Estimates, from a fitted model

compound | ML-estimated cell parameter a [Å]
Bi₂PtEu (P4/nmm, No. 129): 4.699
MnYbNd₃Te₇ (P6₃, No. 173): 11.42
Ce7Co3.77Sn6Ge4.23 (P6/m): 7.56
Na₂YbAgP₂ (P3̄m1, No. 164): 4.358
Zn₅As₃O₁₂F (P6₃/m, No. 176): 10.05
PbV₂Mn₂O₈ (I4₁cd, No. 110): 7.52
Li0.4Na0.6Ni0.45Al0.05Co0.5O2 (R-3m): 3.021
La₁.₂Sr₂.₇Ru₀.₂Hf₀.₈O₇.₃₁ (R3̄m, No. 166): 5.779
YBIrC (P4/nmm, No. 129): 3.604
Ba2ErAl3S8 (Pn-3m): 9.95
SnNi₃N (Pm3̄m, No. 221): 4.043
CaVCo4 (P6/mmm): 5.694
CaGa2Te4 (Fd-3m): 9.11
Os₂Ba (Fd3̄m, No. 227): 7.53
NbSi₄Os₂ (Fd3̄m, No. 227): 7.00
Co₁.₂Ni₀.₈Zn₁₁ (I4̄3m, No. 217): 9.67
Fe₂ErB₂C (I4/mmm, No. 139): 3.623
Ba₂.₈₅Eu₀.₁₅In₂O₅F₂ (I4/mmm, No. 139): 4.178
Ho₇InMn₄Ge₁₂ (P4/m, No. 83): 9.03
Ti₃Y₄O₁₂ (R3̄, No. 148): 7.99
ZnBr₂O₆ (Pa3̄, No. 205): 7.13
RhSmBa₃O₆ (R3̄c, No. 167): 10.17
YbAlIn (P-62m): 5.950
Hg₃PS₄I (P6₃mc, No. 186): 7.52
NdO₃Al₇ (R3̄c, No. 167): 5.771
CeMnMg (P-62m): 8.69
CeLiSi0.57Ge0.43 (I41md): 6.103
EuSi2Cr2 (I4/mmm): 4.028
Sn4BIr6 (P63/mmc): 6.46
Mn₀.₇₈Fe₀.₂₂NiGe (P6₃/mmc, No. 194): 4.499
GaLi₃H₆ (R3̄, No. 148): 8.41
TaAlP (P6/mmm): 3.858